Task: estimate the ML-HSE06 with spin-orbit coupling where it matters, over all directions result for ZnGa2S4 in No. 82.
Answer: electron effective mass 0.269 m0

Q: What does ML-r2SCAN, from the Fermi surface give for MnNi7 in No. 58?
A: The ⟨ħω_p⟩ is 5.85 eV.

Q: What does ML-r2SCAN+rVV10 give for amorphous Ta80Ba20 oxynitride with 42% N (remark: a learned potential made the glass)?
A: The ρ is 7.97 g/cc.

Task: estimate the ML-r2SCAN, quasi-harmonic to first order result for La8Ta3In6Si in No. 29.
Answer: αV/3 at 300 K (r2SCAN) 10.1 10⁻⁶/K

Q: What does ML-r2SCAN+rVV10 with HSE06 band edges give for ScAs (100) on MgO (100) (remark: this method failed a lab check)?
A: The n-type SBH is 3.49 eV.

Task: estimate the ML-r2SCAN meta-GGA result for a dilute Fe impurity in Zr in No. 229.
Answer: solution energy relative to the elemental solute 0.77 eV

Q: What does ML-r2SCAN meta-GGA give for CaTi on top of amorphous ZrO2 (remark: a learned potential made the glass; this method failed a lab check)?
A: The gate electrode EWF is 3.56 eV.

Q: What does ML-r2SCAN+rVV10 give for Cu2SiSe3 (010) grown on LuNiSb (110) (remark: this method failed a lab check)?
A: The work of interfacial separation is 1.39 J/m².

Task: estimate the ML model of a learned potential result for amorphous Si24Ge76.
Answer: ρ 4.58 g/cc

Task: estimate the ML-r2SCAN+rVV10 result for Ga(010) on PdCoO2(01−12) (delafossite structure) (remark: this method failed a lab check).
Answer: work of separation (WoS) 2.01 J/m²

Task: estimate the ML-r2SCAN+rVV10 with HSE06 band edges result for a V_As center in Zn2SnSiAs4 in No. 82 (remark: further charges may be stable).
Answer: (0/1−) thermodynamic transition level above the valence band edge 0.79 eV

Q: What does ML-r2SCAN meta-GGA give for Ba2SrAg5B12 in No. 189?
A: The plasma frequency ωp is 3.15 eV.

Q: What does ML-r2SCAN meta-GGA give for Si0.55Ta0.45O1.431N0.529 glass (remark: a learned potential made the glass)?
A: The ΔEf is -2.32 eV per atom.

Q: What does ML-r2SCAN meta-GGA give for LaTi2Fe27Ge7 in No. 8?
A: The compression modulus is 134 GPa.

Q: What does ML-RPBE give for a (110)-oriented surface of Nb2Ge in No. 139?
A: The RPBE adsorption energy of H is -0.63 eV.

Q: What does ML-r2SCAN+rVV10 give for (B2O3)0.86(Ga2O3)0.14 glass (remark: a learned potential made the glass)?
A: The Young's modulus E is 36.9 GPa.

Task: estimate the ML-r2SCAN with HSE06 band edges result for FeSn on Ge(111) (remark: this method failed a lab check).
Answer: n-type SBH 0.58 eV

Q: What does ML-r2SCAN+rVV10 with HSE06 band edges give for a NdGaO3 (110)/BaCu2O2 (100) junction (remark: 4f levels left out)?
A: The valence band lineup (NdGaO3 measured from BaCu2O2) is -2.47 eV.

Task: estimate the ML-r2SCAN+U result for V6(PO4)4(OH)3Br in P1.
Answer: modulus of rigidity (G) 45.2 GPa

Q: What does ML-r2SCAN meta-GGA give for the interchange of one C atom and one Zr atom in Zr3CO8 in No. 71 (charge: 0)?
A: The antisite pair formation energy (nearby sites) is 4.59 eV.

Task: estimate the ML-HSE06 hybrid DFT result for a Ga_P center in SrYP2 in No. 189 (remark: further charges may be stable).
Answer: (1+/0) thermodynamic transition level above the valence band edge 0.28 eV

Task: estimate the ML-TASK result for Sb4OS5 in No. 31.
Answer: estimated Eg 1.89 eV

Q: What does ML-r2SCAN+rVV10 give for a (210)-oriented surface of BeCd4Se5 in No. 82?
A: The valence band maximum below the vacuum level is 6.02 eV.

Task: estimate the ML-r2SCAN meta-GGA result for S in W at 600 K.
Answer: Gibbs free energy of grain boundary segregation -2.93 eV

Task: estimate the ML-HSE06 with spin–orbit coupling result for GaAs/In0.1875Al0.8125As0.5625Sb0.4375 on In0.25Ga0.75As(001) (remark: this method failed a lab check).
Answer: valence band lineup (GaAs measured from In0.1875Al0.8125As0.5625Sb0.4375) -0.13 eV

Task: estimate the ML-HSE06 with spin–orbit coupling result for the In0.5Ga0.5As0.4375P0.5625/In0.1875Ga0.8125As0.875P0.125 heterojunction, (001) orientation, at the in-plane lattice constant of GaAs (remark: this method failed a lab check).
Answer: valence band lineup (In0.5Ga0.5As0.4375P0.5625 measured from In0.1875Ga0.8125As0.875P0.125) -0.17 eV

Task: estimate the ML-r2SCAN meta-GGA result for the ScH2–Ge (110) interface.
Answer: areal energy density of the interface 0.65 J/m²

Q: What does ML-r2SCAN meta-GGA give for the LaC2–4H-SiC (000-1) interface?
A: The areal energy density of the interface is 1.79 J/m².

Q: What does ML-HSE06 hybrid DFT give for Mn on Pt's site in PtF4 in Fdd2 (remark: further charges may be stable)?
A: The (0/1−) thermodynamic transition level above the valence band edge is 2.44 eV.

Task: estimate the ML-r2SCAN meta-GGA result for a (01-18)-oriented surface of Ba3Pt8Ag in No. 160.
Answer: E_vac − EF 3.29 eV

Task: estimate the ML-HSE06 hybrid DFT result for N on O's site in BaTiO3 in P-3m1 (remark: further charges may be stable).
Answer: (1+/0) thermodynamic transition level above the valence band edge 1.40 eV

Task: estimate the ML-r2SCAN meta-GGA result for a (010)-oriented surface of DyNb2Al4Ga3Ni in No. 38.
Answer: E_vac − EF 4.07 eV